Properties predicted by machine learning for real and hypothetical materials (not first-principles results)

amorphous Ga58Mg42 oxynitride with 26% N
functional: ML-DFT (r2SCAN)
remark: a learned potential made the glass
static dielectric constant: 11.5

monoclinic ordered K₀.₅Rb₁.₅Al₃FeP₄O₁₆ (space group P2₁/c, monoclinic)
functional: ML-r2SCAN+U and HSE06
static dielectric constant: 6.54

amorphous Si₀.₇₇Mg₀.₁₇Y₀.₀₆O₁.₆₆₈N₀.₀₈₈
functional: ML-hybrid DFT (HSE06)
remark: a learned potential made the glass
estimated gap with tail states: 5.16 eV

Ga2SiN3 (space group P-3m1)
functional: ML-r2SCAN, averaged at 300 K, over all directions
mean hole mass: 0.88 mₑ

Er on α-Ga2O3(0001)
functional: ML-DFT (r2SCAN)
interface energy: -7.07 J/m²

Ir(001) on BaSO4(001) (baryte structure)
functional: ML-r2SCAN+rVV10 with HSE06 band edges
electron barrier: 4.63 eV

BiTaO4 (space group Pna21), at 300 K
functional: ML-DFT (r2SCAN)
isotopically pure lattice thermal conductivity: 2.27 W/(m K)

amorphous 26.6Ta₂O₅-36.7ZrO₂-29.1SnO₂-7.6TeO₂ (mol%)
functional: ML-r2SCAN with HSE06's shift
remark: a learned potential made the glass; this method failed a lab check
estimated Tauc gap: 4.42 eV